# ML estimates for materials that may not exist (not simulated directly)

Compound & Space group & Method & Imaginary part of the interband dielectric function at 5 eV \\
\hline
CaAuCu3 & P21/m & ML-DFT-r2SCAN & 4.59 \\
Zn$_5$NiY$_6$ & Immm & ML-DFT-r2SCAN & 6.09 \\
HfSc$_2$YN$_4$ & P2/m & ML-DFT-r2SCAN & 4.73 \\
In$_5$Ag$_7$ & C2/m & ML-DFT-r2SCAN & 2.73 \\
SnGa$_2$Mo$_3$Si$_3$ & P3m1 & ML-DFT-r2SCAN & 18.6 \\
Rh$_5$WMg$_4$ & P4/mmm & ML-DFT-r2SCAN & 7.13 \\
ScZnTe$_2$ & R$\bar{3}$m & ML-DFT-r2SCAN & 9.2 \\
PdRhMo$_2$ & P4/mmm & ML-DFT-r2SCAN & 9.5 \\
GaSnTi$_{14}$ & P4/mmm & ML-DFT-r2SCAN & 6.53 \\
Ir$_5$Ni$_8$Co$_7$ & Pmna & ML-DFT-r2SCAN & 5.71 \\
MgHf$_2$Y & P4mm & ML-DFT-r2SCAN & 5.68 \\
NbIn7As2 & I4/mmm & ML-DFT-r2SCAN & 5.61 \\